Machine-learning estimates, not calculations

film of SrNb4O6(001) on AcH2(111); ML-r²SCAN+rVV10; work of separation W_sep: 1.28 J m-2
film of Nb2GaC(0001) on ScRh3(100); ML-r²SCAN+rVV10; work of separation W_sep: 6.05 J m-2
film of TaGe2(10-10) on Co2MnSi(110); ML-r²SCAN+rVV10; work of separation W_sep: 3.27 J m-2
film of Mg2SiO4(101) on BaHfN2(001); ML-r²SCAN+rVV10; work of separation W_sep: 1.68 J m-2
film of FeRh(110) on PtSi(100); ML-r²SCAN+rVV10; work of separation W_sep: 3.4 J m-2
film of HfW2(111) on BaO2(001); ML-r²SCAN+rVV10 (remark: this method failed a lab check: work of separation); work of separation W_sep: 5.32 J m-2
film of Ge(100) on YN(100); ML-r²SCAN+rVV10; work of separation W_sep: 1.16 J m-2
film of Ru7B3(10-10) on PtSe2(0001); ML-r²SCAN+rVV10; work of separation W_sep: 1.73 J m-2
film of ZrN(100) on Sr(0001); ML-r²SCAN+rVV10; work of separation W_sep: 1.01 J m-2
film of CoSi2(111) on LuMg(100); ML-r²SCAN+rVV10; work of separation W_sep: 3.55 J m-2
film of ScAl3(111) on LaB6(111); ML-r²SCAN+rVV10; work of separation W_sep: 2.82 J m-2
film of WN(0001) on Zr(0001); ML-r²SCAN+rVV10; work of separation W_sep: 5.83 J m-2
film of Nb2B3(010) on CuBSe2(101); ML-r²SCAN+rVV10 (remark: this method failed a lab check: work of separation); work of separation W_sep: 2.81 J m-2
P-3m1 ZrTe2(0001) on P63/mmc InGaO3(0001); ML-r²SCAN+rVV10 (remark: this method failed a lab check: work of separation); work of separation W_sep: 0.27 J m-2
film of NiAl(110) on MgAl2O4(110); ML-r²SCAN+rVV10 (remark: this method failed a lab check: work of separation); work of separation W_sep: 1.42 J m-2
film of Hf3Ge(100) on V3Sn(100); ML-r²SCAN+rVV10; work of separation W_sep: 3.86 J m-2
R-3c GaF3(01-12) on C2/c Al2Ge2O7(11-1); ML-r²SCAN+rVV10; work of separation W_sep: 0.88 J m-2
Rh(111) on Li2O(110) (antifluorite structure); ML-r²SCAN+rVV10 (remark: this method failed a lab check: a work of adhesion's change between two substrates); work of separation W_sep: 1.51 J m-2
film of CuMnAs(001) on Mo(111); ML-r²SCAN+rVV10; work of separation W_sep: 3.88 J m-2
film of Hf5Al3N(10-10) on Co2MnGa(110); ML-r²SCAN+rVV10; work of separation W_sep: 3.86 J m-2
film of CdF2(111) on CrBr3(0001); ML-r²SCAN+rVV10; work of separation W_sep: 0.31 J m-2
film of HoHg(110) on Nb5Si3(110); ML-r²SCAN+rVV10; work of separation W_sep: 3.01 J m-2
Pm-3m NbO(100) on Pm-3m TiTc(100); ML-r²SCAN+rVV10; work of separation W_sep: 6.96 J m-2
film of LaMg(110) on LaTaO4(001); ML-r²SCAN+rVV10 (remark: this method failed a lab check: work of separation); work of separation W_sep: 1.58 J m-2